Surrogate-model predictions

1. Ca (001)/MnP-structured NiSi (011) interface: ML-estimated r²SCAN+rVV10 (remark: this method has passed no lab check, and failed one on pairs that react) work of separation 2.36 J m-2
2. I4/mcm TiSb2(110) on Pbcn FeAl3Si2(100): ML-estimated r²SCAN+rVV10 work of separation 2.22 J m-2
3. P63/mmc Hf(10-10) on Pna21 MgSiN2(010): ML-estimated r²SCAN+rVV10 (remark: this method failed a lab check: work of separation) work of separation 2.76 J m-2
4. orthorhombic InI (010) on top of monoclinic ScNbO$_4$ (11-1): ML-estimated r²SCAN+rVV10 work of separation 0.41 J m-2
5. hexagonal Ti$_2$GaN (0001) on top of orthorhombic HfGe$_2$ (010): ML-estimated r²SCAN+rVV10 work of separation 4.64 J m-2
6. tetragonal In (101) on top of tetragonal AlInAs$_2$ (100) [zincblende (110)]: ML-estimated r²SCAN+rVV10 (remark: this method failed a lab check: work of separation) work of separation 0.78 J m-2
7. cubic Gd$_2$Sn$_2$O$_7$ (110) on top of cubic Ca$_2$Nb$_2$O$_7$ (110): ML-estimated r²SCAN+rVV10 work of separation 2.58 J m-2
8. Fd-3m NdMg2(110) on Pm-3m LaPd3(110): ML-estimated r²SCAN+rVV10 work of separation 3.15 J m-2
9. cubic TaN (100) on top of tetragonal CuAu (110): ML-estimated r²SCAN+rVV10 work of separation 2.31 J m-2
10. orthorhombic CaTi$_2$O$_4$ (010) on top of hexagonal Tl (0001): ML-estimated r²SCAN+rVV10 work of separation 1.15 J m-2
11. trigonal Ta$_2$N (0001) on top of hexagonal ZrB$_2$ (0001): ML-estimated r²SCAN+rVV10 work of separation 8.96 J m-2
12. orthorhombic ZrGe (001) on top of hexagonal ScTe (10-10): ML-estimated r²SCAN+rVV10 work of separation 0.94 J m-2
13. I41/amd Sn(100) on P-6m2 ZrTe(10-10): ML-estimated r²SCAN+rVV10 work of separation 0.52 J m-2
14. tetragonal In (110) on top of hexagonal InN (10-10): ML-estimated r²SCAN+rVV10 (remark: this method failed a lab check: work of separation) work of separation 1.51 J m-2
15. hexagonal TiB$_2$ (0001) on top of cubic GdSb (100): ML-estimated r²SCAN+rVV10 work of separation 2.87 J m-2
16. cubic LaRu$_2$ (100) on top of tetragonal ZnGeP$_2$ (100): ML-estimated r²SCAN+rVV10 (remark: this method failed a lab check: work of separation) work of separation 3.01 J m-2
17. Ir (111)/rock salt-structured TiC (110) interface: ML-estimated r²SCAN+rVV10 (remark: this method has passed no lab check, and failed one on pairs that react) work of separation 5.09 J m-2
18. P-4m2 Ga2AsP(100) [zincblende (110)] on Fm-3m SnTe(110): ML-estimated r²SCAN+rVV10 work of separation 0.47 J m-2
19. P6222 NbGe2(10-10) on P-43m Cu3TaSe4(110): ML-estimated r²SCAN+rVV10 (remark: this method failed a lab check: work of separation) work of separation 1.22 J m-2
20. cubic MgAg (100) on top of orthorhombic ZrGe (010): ML-estimated r²SCAN+rVV10 work of separation 1.89 J m-2
21. R-3c Ga2O3(10-11) on Pnma Ca2Ge(001): ML-estimated r²SCAN+rVV10 work of separation 2.11 J m-2
22. Cmcm MgTi2O5(001) on Pm-3m CsBr(110): ML-estimated r²SCAN+rVV10 work of separation 0.4 J m-2
23. P42/mnm SnO2(110) on Fm-3m PbTe(111): ML-estimated r²SCAN+rVV10 work of separation 0.58 J m-2
24. cubic YPd$_3$ (100) on top of hexagonal MoP (10-10): ML-estimated r²SCAN+rVV10 work of separation 3.26 J m-2
25. TaN (10-10) [P-62m] on top of hexagonal Sc$_5$Ge$_3$ (10-10): ML-estimated r²SCAN+rVV10 work of separation 3.67 J m-2
26. trigonal Ag$_2$F (10-10) on top of cubic Ag (100): ML-estimated r²SCAN+rVV10 work of separation 1.76 J m-2
27. tetragonal Ti$_5$Te$_4$ (110) on top of tetragonal ScPO$_4$ (110): ML-estimated r²SCAN+rVV10 (remark: this method failed a lab check: work of separation) work of separation 0.42 J m-2
28. cubic Co$_2$MnGa (110) on top of tetragonal ScVO$_4$ (101): ML-estimated r²SCAN+rVV10 (remark: this method failed a lab check: work of separation) work of separation 1.2 J m-2
29. cubic Ta$_3$Al$_2$C (100) on top of tetragonal HfO$_2$ (100): ML-estimated r²SCAN+rVV10 (remark: this method failed a lab check: work of separation) work of separation 2.13 J m-2
30. hexagonal ScAl$_3$C$_3$ (0001) on top of cubic BAs (111)B: ML-estimated r²SCAN+rVV10 work of separation 3.28 J m-2
31. cubic TaN (100) on top of cubic YH$_2$ (110): ML-estimated r²SCAN+rVV10 work of separation 1.81 J m-2
32. rhombohedral B$_6$O (0001) on top of rhombohedral Ba$_3$P$_2$O$_8$ (0001): ML-estimated r²SCAN+rVV10 work of separation 0.46 J m-2